# ML estimates for known or invented materials

Q: What does ML-r2SCAN+U give for monoclinic Rh₂TlO₄ (space group No. 11) (remark: without LO-TO splitting)?
A: The maximum zone-center phonon frequency (no LO-TO splitting) is 579 cm⁻¹.

Task: estimate the ML-r2SCAN+rVV10 result for trigonal Ni₈TeSe₃S₁₂ (space group No. 156) (remark: without LO-TO splitting).
Answer: maximum zone-center phonon frequency (no LO-TO splitting) 393 cm⁻¹

Q: What does ML-r2SCAN+rVV10 give for orthorhombic NbNa₃S₄ (space group No. 62) (remark: without LO-TO splitting)?
A: The maximum zone-center phonon frequency (no LO-TO splitting) is 458 cm⁻¹.

Q: What does ML-HSEsol give for Mn2ZnSiTe4 (space group P2/m) (remark: without LO-TO splitting)?
A: The maximum zone-center phonon frequency (no LO-TO splitting) is 227 cm⁻¹.

Q: What does ML-LDA give for Ca2SnIr2PbO12 (space group Pca21) (remark: without LO-TO splitting)?
A: The maximum zone-center phonon frequency (no LO-TO splitting) is 777 cm⁻¹.

Task: estimate the ML-PBE0 result for tetragonal Ti₃Zn₃LuF₂₁ (space group No. 90) (remark: without LO-TO splitting).
Answer: maximum zone-center phonon frequency (no LO-TO splitting) 707 cm⁻¹

Q: What does ML-HSE06 give for triclinic Bi₂Sn₂Ta₂ZrO₁₂ (space group No. 1) (remark: without LO-TO splitting)?
A: The maximum zone-center phonon frequency (no LO-TO splitting) is 880 cm⁻¹.

Task: estimate the ML-r²SCAN result for Cs2Al2Se(AsSe4)2 (space group P-1) (remark: without LO-TO splitting).
Answer: maximum zone-center phonon frequency (no LO-TO splitting) 415 cm⁻¹

Task: estimate the ML-r²SCAN result for tetragonal NiPtAs (space group No. 123) (remark: without LO-TO splitting).
Answer: maximum zone-center phonon frequency (no LO-TO splitting) 251 cm⁻¹

Q: What does ML-r2SCAN+rVV10 give for orthorhombic Co₈Te₇As₇Rh₂ (space group No. 25) (remark: without LO-TO splitting)?
A: The maximum zone-center phonon frequency (no LO-TO splitting) is 288 cm⁻¹.

Q: What does ML-HSE06 give for trigonal AlFrGeO₄ (space group No. 159) (remark: without LO-TO splitting)?
A: The maximum zone-center phonon frequency (no LO-TO splitting) is 979 cm⁻¹.

Q: What does ML-r²SCAN give for hexagonal Mn₂Ti (space group No. 194) (remark: without LO-TO splitting)?
A: The maximum zone-center phonon frequency (no LO-TO splitting) is 375 cm⁻¹.

Task: estimate the ML-r²SCAN result for monoclinic CuCr₈Be₇O₃₂ (space group No. 12) (remark: without LO-TO splitting).
Answer: maximum zone-center phonon frequency (no LO-TO splitting) 1121 cm⁻¹

Q: What does ML-r²SCAN give for Ca2SnTiSi2O10 (space group P-1) (remark: without LO-TO splitting)?
A: The maximum zone-center phonon frequency (no LO-TO splitting) is 977 cm⁻¹.

Q: What does ML-r2SCAN+rVV10 give for CsCuBr3 (space group P6122) (remark: without LO-TO splitting)?
A: The maximum zone-center phonon frequency (no LO-TO splitting) is 227 cm⁻¹.

Q: What does ML-r²SCAN give for orthorhombic Sr₂Al₂SiGePt₂ (space group No. 23) (remark: without LO-TO splitting)?
A: The maximum zone-center phonon frequency (no LO-TO splitting) is 364 cm⁻¹.

Q: What does ML-r²SCAN give for hexagonal AlMn₃ (space group No. 194) (remark: without LO-TO splitting)?
A: The maximum zone-center phonon frequency (no LO-TO splitting) is 316 cm⁻¹.

Task: estimate the ML-r²SCAN result for monoclinic CdCa₂O₂Cl₂ (space group No. 12) (remark: without LO-TO splitting).
Answer: maximum zone-center phonon frequency (no LO-TO splitting) 562 cm⁻¹

Task: estimate the ML-r2SCAN+rVV10 result for monoclinic Bi₆Mg₃Ra₂Ba₄ (space group No. 8) (remark: without LO-TO splitting).
Answer: maximum zone-center phonon frequency (no LO-TO splitting) 227 cm⁻¹

Task: estimate the ML-r²SCAN result for tetragonal ZnAg₂GeS₄ (space group No. 82) (remark: without LO-TO splitting).
Answer: maximum zone-center phonon frequency (no LO-TO splitting) 372 cm⁻¹

Q: What does ML-r²SCAN give for trigonal Zn₂CdHg₂S₅ (space group No. 164) (remark: without LO-TO splitting)?
A: The maximum zone-center phonon frequency (no LO-TO splitting) is 332 cm⁻¹.

Q: What does ML-PBE0 give for rhombohedral Ti₇Ca₂O₁₆ (space group No. 148) (remark: without LO-TO splitting)?
A: The maximum zone-center phonon frequency (no LO-TO splitting) is 823 cm⁻¹.

Q: What does ML-r2SCAN+U give for orthorhombic OsCrCo₂O₆ (space group No. 41) (remark: without LO-TO splitting)?
A: The maximum zone-center phonon frequency (no LO-TO splitting) is 749 cm⁻¹.

Q: What does ML-r2SCAN+U+rVV10 give for MnZrF6·5H2O (space group C2) (remark: without LO-TO splitting)?
A: The maximum zone-center phonon frequency (no LO-TO splitting) is 3699 cm⁻¹.

Task: estimate the ML-r2SCAN+U result for monoclinic Mn₃Sr₂O₈ (space group No. 12) (remark: without LO-TO splitting).
Answer: maximum zone-center phonon frequency (no LO-TO splitting) 669 cm⁻¹

Task: estimate the ML-r²SCAN result for monoclinic Sc₄Y₃LaO₁₂ (space group No. 6) (remark: without LO-TO splitting).
Answer: maximum zone-center phonon frequency (no LO-TO splitting) 669 cm⁻¹

Task: estimate the ML-r²SCAN result for CsYHf2O6 (space group P2/m) (remark: without LO-TO splitting).
Answer: maximum zone-center phonon frequency (no LO-TO splitting) 760 cm⁻¹

Q: What does ML-r2SCAN+U give for rhombohedral CrBe₁₁O₁₂ (space group No. 146) (remark: without LO-TO splitting)?
A: The maximum zone-center phonon frequency (no LO-TO splitting) is 996 cm⁻¹.

Task: estimate the ML-r2SCAN+U result for orthorhombic Mo₂RbKO₇ (space group No. 64) (remark: without LO-TO splitting).
Answer: maximum zone-center phonon frequency (no LO-TO splitting) 976 cm⁻¹

Task: estimate the ML-r²SCAN result for tetragonal MnLaSr₂TeO₉ (space group No. 82) (remark: without LO-TO splitting).
Answer: maximum zone-center phonon frequency (no LO-TO splitting) 756 cm⁻¹

Q: What does ML-r²SCAN give for monoclinic CrAg₃F₆ (space group No. 15) (remark: without LO-TO splitting)?
A: The maximum zone-center phonon frequency (no LO-TO splitting) is 544 cm⁻¹.

Task: estimate the ML-HSE06 result for monoclinic Sn₇Hf₅O₂₄ (space group No. 3) (remark: without LO-TO splitting).
Answer: maximum zone-center phonon frequency (no LO-TO splitting) 793 cm⁻¹